TaNb<sub>2</sub>B<sub>2</sub> [P4/mbm, no. 127] by ML-DFT-PBEsol → estimated energy gap 0.00 eV
Ba<sub>42</sub>In<sub>13</sub>W<sub>45</sub> metallic glass by ML-r2SCAN+rVV10 (remark: a learned potential made the glass) → mass density ρ<sub>m</sub> 7.35 g/cm^3
Hf<sub>3</sub>Si<sub>2</sub>/BAs(001) Schottky contact by ML-r2SCAN with HSE06 band edges (remark: this method failed a lab check) → n-type Schottky barrier height 1.10 eV
AuGeSe [Pbcn, no. 60] by ML-DFT (r2SCAN) → isotropic average of the lattice thermal conductivity tensor at 300 K without isotopic disorder (phonon Boltzmann equation, r2SCAN meta-GGA) 3.5 W/m·K